Surrogate-model predictions

a film of cubic TiRu (100) on cubic TmNiSb (100) was studied in ML-r2SCAN+rVV10 (remark: this method failed a lab check: work of separation), where its interfacial work of separation equals 3.27 J m⁻².

Within ML-r2SCAN+rVV10, a film of cubic Cu (111) on cubic TmAu (111) is found to have an interfacial work of separation of 2.68 J m⁻².

a film of cubic Sc₃InN (100) on cubic Pt (100) was studied in ML-r2SCAN+rVV10, where its interfacial work of separation equals 5.1 J m⁻².

Within ML-r2SCAN+rVV10, R-3m PtCoO2(11-20) on P63mc GaN(10-10) (remark: this method failed a lab check: work of separation) is found to have an interfacial work of separation of 2.06 J m⁻².